Rough figures, taken from calculations and perturbed at random

HfSiO4 (I41/amd), P on Si's site next to Si on Hf's site | approximate HSE06 (remark: P_Si–Si_Hf(-4) may not be converged; P_Si–Si_Hf(-5) can rearrange into a lower defect; P_Si–Si_Hf(-5) may not be converged; the host may rearrange around P_Si–Si_Hf(-4)) | (−4/−5) defect level above the top of the valence band 6.49 eV
monoclinic HfO2, indium–nitrogen complex (In_Hf–N_O) | approximate HSE06 | (+1/−2) defect level above the top of the valence band 2.21 eV
4H-SiC (P63mc), sulfur–vacancy complex (S_C–V_C) | approximate HSE06 | (+3/+2) defect level above the top of the valence band 0.06 eV
α-Al2O3, carbon–yttrium complex (C_O–Y_Al) | approximate HSE06 (remark: C_O–Y_Al(+4) may not be converged; the host may rearrange around C_O–Y_Al(+4)) | (+4/+3) defect level above the top of the valence band 1.84 eV